ML estimates for materials that may not exist (not first-principles results):

orthorhombic La$_{4}$Bi$_{2}$SeF [Imma] was studied in ML-r2SCAN+rVV10, where its first (lowest) plasmon energy equals 11.3 eV.
monoclinic sodium cobalt orthosilicate [P2$_{1}$/m] was studied in ML-r2SCAN+U, where its maximum local moment m$_{max}$ equals 2.48 μ_B.
Within ML-r2SCAN, cubic LuPt$_{2}$ [Fd-3m] is found to have a ρλ of 14.8 ×10⁻¹⁶ Ω m².
Within ML-r2SCAN + spin-orbit coupling, orthorhombic Cs$_{2}$SnI$_{3}$BrCl$_{2}$ [P222] is found to have a spin-splitting energy ΔE (VB) of 0.05 meV.
Within ML-r2SCAN, cubic Sr$_{6}$Al$_{9}$Ga$_{9}$Cu$_{4}$ [Fm-3m] is found to have a longitudinal wave speed c$_{L}$ of 4.99 km/s.
HoZn2In2 [I4/mmm] was studied in ML-r2SCAN, where its ε$_{2}$ at 3 eV excluding the intraband (Drude) term equals 20.7.
Within ML-r2SCAN, monoclinic Sr$_{2}$Al$_{2}$Ge [C2/m] is found to have an average acoustic velocity of 3.19 km/s.
Rb2ZnSiAg2Te5S4 [P2] (at 300 K) was studied in ML-r2SCAN+rVV10, where its median free path ℓ of the phonons that carry heat equals 9.9 nm.
Within ML-r2SCAN+rVV10, Au(001) in contact with W$_{2}$C(111) (ζ-Fe2N structure) (remark: this method failed a lab check) is found to have a min(W$_{sep}$, 2γ_metal) of 2.88 J m⁻².
Within ML-r2SCAN, Ba2YFeHgPdO8 [C2/c] is found to have an estimated a$_{V}$ (lowest direct gap) of -0.85 eV.
Within ML-r2SCAN, tetragonal Ca$_{2}$IrAu [P4/mmm] is found to have a SOC-corrected formation energy of -0.54 eV per atom.
trigonal LaVCrN$_{6}$ [P-31c] was studied in ML-r2SCAN+U shifted to the HSE06 gap, where its ideal PCE at 0.5 μm absorber thickness (direct transitions only) equals 25.5 %.